Estimates for ideal, clean interfaces

{"formula": "α-Al (110) on an orthorhombic Ba2ZnBi2 (010) substrate", "xc": "ML-estimated r²SCAN+rVV10", "remark": "this method failed a lab check: work of separation", "W_sep [J m-2]": 0.79}
{"formula": "fcc Cu (100) on an orthorhombic ScSi (001) substrate", "xc": "ML-estimated r²SCAN+rVV10", "W_sep [J m-2]": 2.74}
{"formula": "face-centered cubic Rh (111) on a B2 NdCd (111) substrate", "xc": "ML-estimated r²SCAN+rVV10", "W_sep [J m-2]": 3.85}
{"formula": "hexagonal Sc5Ge3 (10-11) on an orthorhombic SrHfO3 (001) substrate", "xc": "ML-estimated r²SCAN+rVV10", "remark": "this method failed a lab check: work of separation", "W_sep [J m-2]": 1.78}
{"formula": "tetragonal AlInAs2 (001) [zincblende (100)] on a cubic CsBr (110) substrate", "xc": "ML-estimated r²SCAN+rVV10", "W_sep [J m-2]": 0.37}
{"formula": "rutile-type IrO2 (100) on a cubic CoSi (110) substrate", "xc": "ML-estimated r²SCAN+rVV10", "W_sep [J m-2]": 3.66}
{"formula": "antiperovskite Ti3AlC (100) on an anti-Ruddlesden-Popper Na4OI2 (001) substrate", "xc": "ML-estimated r²SCAN+rVV10", "remark": "this method failed a lab check: work of separation", "W_sep [J m-2]": 0.42}
{"formula": "L12 Ni3Si (110) on an α-Ti2Se (110) substrate", "xc": "ML-estimated r²SCAN+rVV10", "W_sep [J m-2]": 4.47}
{"formula": "tetragonal YSi2 (101) on an α-Al (110) substrate", "xc": "ML-estimated r²SCAN+rVV10", "W_sep [J m-2]": 1.76}
{"formula": "I4/mcm W2B(001) on Pm-3m ScRh3(100)", "xc": "ML-estimated r²SCAN+rVV10", "W_sep [J m-2]": 6.56}
{"formula": "orthorhombic TiGe2 (010) on a hexagonal Li3P (10-10) substrate", "xc": "ML-estimated r²SCAN+rVV10", "remark": "this method failed a lab check: work of separation", "W_sep [J m-2]": 0.87}
{"formula": "orthorhombic Sb2S3 (100) on a cubic Na2Se (110) substrate", "xc": "ML-estimated r²SCAN+rVV10", "W_sep [J m-2]": 0.31}
{"formula": "tetragonal Bi2O2Te (112) on a defect chalcopyrite ZnAl2Se4 (100) substrate", "xc": "ML-estimated r²SCAN+rVV10", "W_sep [J m-2]": 0.29}
{"formula": "Pnma Ni2Ge(001) on Pm-3m HoTl(100)", "xc": "ML-estimated r²SCAN+rVV10", "W_sep [J m-2]": 3.89}
{"formula": "orthorhombic AlGaN2 (010) [wurtzite (10-10)] on a rhombohedral RbDyS2 (0001) substrate", "xc": "ML-estimated r²SCAN+rVV10", "W_sep [J m-2]": 0.32}
{"formula": "P63/mmc Be(0001) on Pm-3m YbHg(100)", "xc": "ML-estimated r²SCAN+rVV10", "W_sep [J m-2]": 2.58}
{"formula": "polar orthorhombic ZrO2 (110) on a matlockite-type NdOCl (001) substrate", "xc": "ML-estimated r²SCAN+rVV10", "W_sep [J m-2]": 0.86}
{"formula": "cubic ScPd3 (110) on a tetragonal Zr3Te (110) substrate", "xc": "ML-estimated r²SCAN+rVV10", "W_sep [J m-2]": 4.56}
{"formula": "Sr (001)–MoB2 (01−12) interface", "xc": "ML-estimated r²SCAN+rVV10", "remark": "this method has passed no lab check, and failed one on pairs that react", "W_sep [J m-2]": 2.05}
{"formula": "cubic LaPd3 (110) on a monoclinic Al2Ge2O7 (110) substrate", "xc": "ML-estimated r²SCAN+rVV10", "remark": "this method failed a lab check: work of separation", "W_sep [J m-2]": 2.63}
{"formula": "P63/mmc WS2(0001) on R-3m SrCN2(11-20)", "xc": "ML-estimated r²SCAN+rVV10", "W_sep [J m-2]": 0.39}
{"formula": "Pt (001)–N-terminated tungsten carbide-type TaN (10−12) interface", "xc": "ML-estimated r²SCAN+rVV10", "remark": "this method has passed no lab check, and failed one on pairs that react", "W_sep [J m-2]": 2.64}
{"formula": "Pm-3m LaPb3(110) on I-43d Cu15Si4(110)", "xc": "ML-estimated r²SCAN+rVV10", "W_sep [J m-2]": 2.23}
{"formula": "cubic YH2 (111) on an orthorhombic BaAg2 (011) substrate", "xc": "ML-estimated r²SCAN+rVV10", "W_sep [J m-2]": 0.86}